Predictions of a model fitted to DFT for known or invented materials:

ML-r²SCAN run on SrPt4Cu [F-43m] finished: modulus of rigidity = 60 GPa
ML-r2SCAN+rVV10 run on Cs2SrMgGeSb3 [P-1] finished: electron effective mass = 0.69 m0
ML-r2SCAN+rVV10 run on a-Si0.61B0.31Mg0.08O1.765 (remark: a learned potential made the glass) finished: mass density (ρ) = 2.15 g/cm³
ML-r2SCAN+U run on Sr10Ir5WMo4O30 [P-1], neutral O vacancy, O-rich finished: defect formation energy = 4.21 eV
ML-HSE06 + SOC run on In0.5Al0.5As0.75P0.25/In0.4375Al0.1875Ga0.375As interface, (110) orientation, at the in-plane lattice constant of GaSb (remark: this method failed a lab check) finished: valence-band offset (In0.5Al0.5As0.75P0.25 minus In0.4375Al0.1875Ga0.375As) = -0.22 eV
an ML model of the study of adsorption in HSE06 (starting from r2SCAN's structures) run on chalcopyrite LiAlTe2, (100) slab finished: HSE06-calculated hydrogen adsorption energy ΔE_H = 0.64 eV
ML-r2SCAN+rVV10 run on K2Se [Fm-3m], temperature: 300 K finished: kL (no isotope scattering) = 3.7 W/(m·K)
ML-r2SCAN+rVV10 with HSE06 band edges run on Al(111)/monolayer MoTe2 (remark: this method failed a lab check) finished: n-type Schottky barrier = 0.45 eV
ML-r2SCAN+U, with HSE06's ε∞ run on NaGdCuO3 [C2/m] finished: static relative permittivity = 13.6
ML-DD-RSH-CAM run on ZnMg3Se4 [P-43m], antisite Zn on the Se sublattice (remark: further charges may be stable) finished: (0/+1) defect level above the top of the valence band = 2.85 eV
ML-HSE run on TiV2O6 [Pmn21] finished: predicted band gap = 2.08 eV
an ML model of a dielectric-dependent hybrid + SOC run on AgNbO3/Sr0.5Pb0.5Sn0.75Ge0.25O3 on PrScO3(001) (remark: this method failed a lab check) finished: conduction-band offset (Sr0.5Pb0.5Sn0.75Ge0.25O3 minus AgNbO3) = 0.48 eV